Surrogate-model predictions

Crystal & Space group & Case & Theory & Result \\
\hline
BN & F-43m & Ga_B-Zn_B pair & estimated HSE06 & binding energy, neutral complex from neutral partners 0.05 eV \\
wurtzite GaN & P63mc & substitutional Hf on the Ga site adjacent to one O atom in place of a host N atom & ML-estimated HSE06 & binding energy for Hf_Ga(+1) + O_N(+1) → Hf_Ga–O_N(+2) -0.52 eV \\
rutile GeO2 & P42/mnm & nearest-neighbour pair of the Be interstitial and Be substituting for Ge & ML-HSE06 & binding energy (positive if they attract) (between neutral defects) 8.23 eV \\
silicon & - & Al_Si-V_Si pair & ML-HSE06 & binding energy (positive if they attract) (Al_Si(-1) + v_Si(+2) → Al_Si–v_Si(+1)) 1.73 eV \\
low quartz (SiO2) & - & nearest-neighbor pair of a Li atom at an interstitial site and an Y_Si substitution & estimated HSE06 & binding energy (positive if they attract) (Y_Si(-1) + Li_i(+1) → Y_Si–Li_i(0)) 1.51 eV \\
In0.5Ga0.5As, with In and Ga in alternate (001) planes (the real alloy is mostly random) & - & N interstitial beside a H atom at an interstitial site & ML-estimated HSE06 & binding energy in the neutral charge state 1.69 eV \\
α-Al2O3 & - & Ca in place of one Al atom paired with a K_i interstitial & ML-predicted HSE06 & binding energy (positive if they attract) (Ca_Al(+1) + K_i(+1) → Ca_Al–K_i(+2)) 0.19 eV \\
bulk 2H-MoS2 & - & complex of an extra H atom between lattice sites and As occupying one S site at nearest-neighbour separation & ML-estimated HSE06 & binding energy of the 0 complex 1.38 eV \\
Hf0.5Zr0.5O2 in hafnia's polar orthorhombic form, with Hf and Zr in alternate (001) planes & - & La_Hf-Zr_O complex & ML-predicted HSE06 & stabilization energy of the pair in La_Hf(-1) + Zr_O(+2) → La_Hf–Zr_O(+1) 1.06 eV \\
beta-Si3N4 & P63/m & complex of Ga on the N sublattice and the O_N substitutional defect at nearest-neighbour separation & estimated HSE06 & binding energy (positive if they attract) (Ga_N(-1) + O_N(-1) → Ga_N–O_N(-2)) 0.67 eV \\
polar orthorhombic HfO2 & - & interstitial Be next to interstitial Co & ML-estimated HSE06 & pair binding energy at total charge +3 -0.14 eV \\
4H-SiC & - & substitutional tellurium on the silicon sublattice beside platinum on the silicon site & ML-HSE06 & binding energy (positive if they attract) (Fermi level at the conduction band's bottom) 1.07 eV \\
MgO & Fm-3m & complex of interstitial fluorine and a manganese atom at an interstitial site & surrogate HSE06 & equilibrium binding energy at the valence band's top -0.01 eV \\
wurtzite AlN & P63mc & I replacing a N atom paired with a Mn atom occupying an Al site & ML-estimated HSE06 & binding energy associated with I_N(+2) + Mn_Al(-1) → I_N–Mn_Al(+1) 1.78 eV \\
diamond-cubic Ge & - & complex of B in place of one Ge atom and a Br atom occupying a Ge site & surrogate HSE06 & binding energy at E_F = the valence band's top 0.71 eV \\
β-Ga2O3 & C2/m & Sc in place of one Ga atom paired with interstitial F & estimated HSE06 & E_B (neutral) 0.46 eV \\
bixbyite Sc2O3 & - & Y substituting for Sc directly beside Mn at an interstitial site & surrogate HSE06 & binding energy, neutral complex from neutral partners 0.22 eV \\
wurtzite ZnO & - & C_Zn-Cl_O complex & ML-predicted HSE06 & complex binding energy, C_Zn(0) + Cl_O(+1) → C_Zn–Cl_O(+1) 1 eV \\
bixbyite In2O3 & Ia-3 & first-neighbour pair formed by the Hf_In substitutional defect and one Be atom in place of a host In atom & ML-predicted HSE06 & binding energy (positive if they attract) (Be_In(0) + Hf_In(+1) → Be_In–Hf_In(+1)) 0.2 eV \\
monoclinic ZrO2 & P21/c & 1NN complex of Zn on the Zr sublattice with substitutional P on the O site & ML-estimated HSE06 & pair binding energy at total charge -3 0.26 eV \\
diamond (C) & - & complex of a N atom occupying a C site and a N_i interstitial & surrogate HSE06 & pair binding energy for a Fermi level at mid-gap 3.45 eV \\
rutile SnO2 & - & Ga_Sn-Na_Sn complex & estimated HSE06 & association energy for Ga_Sn(-1) + Na_Sn(0) → Ga_Sn–Na_Sn(-1) 1.01 eV \\
InGaZnO4 & P2/m & Si atom occupying a Ga site beside As at a Ga site, an ordered alloy & ML-predicted HSE06 & binding energy of the neutral pair 0.18 eV \\
sinoite (Si2N2O) & - & substitutional Be on the Si sublattice paired with substitutional N on the O sublattice & ML-estimated HSE06 & binding energy when E_F lies at the valence band's top 3 eV \\
hexagonal La2O3 & - & Ca on the La sublattice in the first coordination shell of the Sc_La substitutional defect & ML-predicted HSE06 & binding energy with pair and constituents neutral 0.3 eV \\
zinc-blende InP & - & zinc replacing an indium atom paired with an iron interstitial & ML-HSE06 & binding energy (positive if they attract) (Zn_In(-1) + Fe_i(+2) → Zn_In–Fe_i(+1)) 0.96 eV \\
wurtzite BeO & - & single Li atom replacing Be as a nearest neighbour of N substituting for O & ML-estimated HSE06 & charge-conserving binding energy for Li_Be(0) + N_O(+3) → Li_Be–N_O(+3) 2.53 eV \\